# Properties predicted by machine learning for known or invented materials (not simulated directly)

When Pt2AlSi (space group Imm2) is calculated with ML-r²SCAN, the optical reflectivity R at 550 nm is 46 %. We ran ML-r²SCAN on Hf2NiGeSi (space group C2/m) and found that its optical reflectivity R at 550 nm is 48 %. When Mg2Ag8Pd (space group Imm2) is calculated with ML-r²SCAN, the optical reflectivity R at 550 nm is 81 %. When La3Zn4As4 (space group Immm) is calculated with ML-r²SCAN, the optical reflectivity R at 550 nm is 41 %. We ran ML-r²SCAN on GaAu2Sc (space group Amm2) and found that its optical reflectivity R at 550 nm is 58 %. When RhOsTi2 (space group Fm-3m) is calculated with ML-r²SCAN, the optical reflectivity R at 550 nm is 50 %. When Ir4LaAcSi4 (space group P-4m2) is calculated with ML-r²SCAN, the optical reflectivity R at 550 nm is 42 %. We ran ML-r²SCAN on PtRuV2 (space group P-4m2) and found that its optical reflectivity R at 550 nm is 64 %.